CsNaSrO3 (R3) by ML-r2SCAN meta-GGA => static ε_r 10
TlRhMo2O8 (P-3m1) by ML-r2SCAN meta-GGA => static ε_r 9
ClO2 (P2_1/c) by ML-r2SCAN and r2SCAN+rVV10 => static ε_r 6.0
C17H15N5O2 (P1) by ML-r2SCAN meta-GGA => static ε_r 3.9
Ag3NbO4 (C2/m) by ML-r2SCAN meta-GGA => static ε_r 23
Ba2MgZrS5 (Cmc21) by ML-r2SCAN and r2SCAN+rVV10 => static ε_r 24
CsThS3 (Pmmn) by ML-r2SCAN and r2SCAN+rVV10 => static ε_r 12
Cd2P2O7 (I4132) by ML-r2SCAN meta-GGA => static ε_r 9
Ag3VTe4 (P-43m) by ML-r2SCAN+rVV10 => static ε_r 9
Rb2MgAl3BO8 (P4_12_12) by ML-r2SCAN meta-GGA => static ε_r 7
MgCr2Te4 (Fd-3m) by ML-r2SCAN+rVV10 and HSE06 => static ε_r 12
MgCuO2 (P4/mmm) by ML-PBEsol+U => static ε_r 14
Ra2CdB6O12 (R-3) by ML-r2SCAN meta-GGA => static ε_r 8
ScGaAl2O6 (P2_1/m) by ML-r2SCAN0 => static ε_r 12
C7H12N2O2 (P-1) by ML-r2SCAN meta-GGA => static ε_r 3.8
BeAl2S4 (Fd-3m) by ML-r2SCAN and r2SCAN+rVV10 => static ε_r 11
BaMgO2 (Pmmn) by ML-r2SCAN meta-GGA => static ε_r 17
La9MnAl3Hg2S21 (P6_3) by ML-r2SCAN meta-GGA => static ε_r 18
RaLa2SiO6 (R-3) by ML-r2SCAN meta-GGA => static ε_r 28
SrTl2F8 (I422) by ML-r2SCAN meta-GGA => static ε_r 9
BaLa2ZnO5 (I4/mcm) by ML-r2SCAN meta-GGA => static ε_r 30
Ba2CaPbSe4 (P2/m) by ML-r2SCAN+rVV10 => static ε_r 25
NaLa3In2Se8 (Cmc2_1) by ML-r2SCAN meta-GGA => static ε_r 17
Tl3B3Sb2Te12 (R3m) by ML-r2SCAN+rVV10 => static ε_r 35
Cd3Si2Ni3O10 (P4_2/mcm) by ML-r2SCANh => static ε_r 10
MnSi4H4O4·4H2O (P-1) by ML-r2SCAN+U+rVV10 and HSE06 => static ε_r 4.2
InGa2N3 (P6_3mc) by ML-r2SCAN meta-GGA => static ε_r 11
SrCr2Se4 (P2/m) by ML-r2SCAN and HSE06 => static ε_r 12
LuNi2Hf2Cl15 (R3c) by ML-PBE0 => static ε_r 5.8
CaNiTi2O6 (P42mc) by ML-r2SCANh => static ε_r 85
InPtSbO6 (P-31c) by ML-r2SCAN meta-GGA => static ε_r 11
CaZrO3 (Pnma) by ML-r2SCAN meta-GGA => static ε_r 37